Machine-learning estimates for possibly hypothetical materials:

compound & method & electron barrier [eV] \\
\hline
Re(0001) on ZrSiO₄(101) & ML-r2SCAN+rVV10 with HSE06 band edges & 2.80 \\
Cd(0001) on LaAlO₃(11−20) & ML-r2SCAN+rVV10 with HSE06 band edges & 1.25 \\
Ru(0001) on LaAlO₃(10−14) & ML-r2SCAN+rVV10 with HSE06 band edges & 1.75 \\
In(101) on Ta₃N₅(011) & ML-r2SCAN+rVV10 with HSE06 band edges & -0.02 \\
Ir(111) on CaO(001) & ML-r2SCAN+rVV10 with HSE06 band edges & 3.26 \\
Cu(111) on Sr-ended SrZrO3(010) (orthorhombic perovskite structure) & ML-r2SCAN+rVV10 with HSE06 band edges & 2.11 \\
Sn(100) on AlPO₄(10−12) & ML-r2SCAN+rVV10 with HSE06 band edges & 2.65 \\
Nb(110) on LaInO₃(100) & ML-r2SCAN+rVV10 with HSE06 band edges & 0.63 \\